Please note that all values here are machine-learned estimates of the indicated method's results, not actual calculations or measurements. Some random noise has been added.

Estimated r2SCAN+rVV10 | Au(111) bonded to O-ended PdCoO2(0001) (delafossite structure) with 0.86 ML of S in between (remark: this method has passed no lab check, and failed one on pairs that react) | relaxed work of separation (impurity left on the energetically preferred surface) | 0.4 J/m2
For a system consisting of Ru(0001) bonded to B-ended ScB2(11-21) (aluminium diboride structure) with an amount of Cl equivalent to 1/3 ML in between (remark: not checked against measurements), the estimated r2SCAN film-substrate work of separation (including relaxation, with the impurity remaining on the surface where it is more stable) is 0.8 J/m2.
The estimated r2SCAN+rVV10 separation energy per unit area (after relaxation, impurity kept on the side that minimizes the energy) for the Co(0001)-on-ZrO2(001) (tetragonal zirconia structure) interface carrying S impurities at 3.9e14 cm⁻² (remark: this method failed a lab check: a work of adhesion's change between two substrates) is 0.3 J/m².
In this work, the relaxed work of adhesion for the Au(111)-on-CoSi(110) (FeSi structure) interface carrying B at 7.4 atoms per nm² (remark: this method has passed no lab check, and failed one on pairs that react) at the estimated r2SCAN+rVV10 level is about 1.8 J/m2.
What does estimated r2SCAN give for the work of separation after relaxation of Ti(0001) on rutile-type SnO2(110) with Cr at a coverage of 2/3 ML trapped beneath the film (remark: not checked against measurements)? 5.0 J/m2.
In the estimated r2SCAN+rVV10 description of Sn(100) in contact with caesium chloride-type RuSi(110) across an interface containing an amount of H equivalent to 0.62 ML (remark: this method has passed no lab check, and failed one on pairs that react), the interfacial work of separation (both surfaces relaxed, impurity retained by the one that binds it more strongly) is about 1.0 J/m2.
Method: estimated r2SCAN+rVV10; property: relaxed separation energy per unit area; structure: the In(101)/HfO2(100) (polar orthorhombic hafnia structure) boundary decorated with C at an areal density of 2.6 nm^-2 (remark: this method failed a lab check: a work of adhesion's change between two substrates); value: 0.57 J/m².
For CuZn(110) bonded to rock salt-type TaN(001) with N at an areal density of 5.2 nm^-2 in between (remark: this method has passed no lab check, and failed one on pairs that react), the relaxed work of adhesion at the estimated r2SCAN+rVV10 level of theory is 2.2 J/m2.
Here the relaxed separation work for Nb(110) deposited over Cl at an areal density of 4.5 nm^-2 on tetragonal zirconia-type HfO2(101) (remark: not checked against measurements) is given by estimated r2SCAN as 0.3 J/m².
The estimated r2SCAN+rVV10 prediction for the relaxed separation work of the Nb(110)-on-NbO(110) (niobium monoxide structure) interface carrying 3.0e14 C atoms per square centimetre (remark: this method has passed no lab check, and failed one on pairs that react) is about 3.7 J/m².
Checked the estimated r2SCAN interfacial work of separation (both surfaces relaxed, impurity retained by the one that binds it more strongly) for a layer of Bi(0001) on a substrate of Mo2N(100) (anti-anatase structure) with 3.0 atoms/nm² of O sandwiched between them (remark: not checked against measurements) and got about 0.5 J/m².
Our estimated r2SCAN+rVV10 estimate of the relaxed film-substrate work of separation for the W(110)-on-Co2Si-type Ni2Si(210) interface carrying 8.9e14 Mn atoms per square centimetre (remark: this method has passed no lab check, and failed one on pairs that react) is 4.5 J/m².
Next is the Pt(111)/rutile-type GeO2(101) stack with P at a coverage of 0.15 ML between the layers (remark: this method failed a lab check: a work of adhesion's change between two substrates), where estimated r2SCAN+rVV10 puts the separation energy per unit area (after relaxation, impurity kept on the side that minimizes the energy) at 1.0 J/m2.
Modelling the Sn(100)/rock salt-type VC(110) junction incorporating 4.1e14 atoms/cm² of Si (remark: this method has passed no lab check, and failed one on pairs that react) with estimated r2SCAN+rVV10, one finds that the relaxed film-substrate work of separation is about 1.50 J/m2.
The relaxed work of adhesion for TiN(001)/Ti-ended 312 MAX-type Ti3SiC2(0001) with 0.55 ML of Mg between film and substrate (remark: this method has passed no lab check, and failed one on pairs that react), according to estimated r2SCAN+rVV10, is about 1.4 J/m2.
The relaxed work of adhesion that estimated r2SCAN assigns to the interface between Mo(110) and Mo-ended SrMoO3(001) (cubic perovskite structure) containing 1.00 ML of F (remark: not checked against measurements) is about 1.1 J/m².
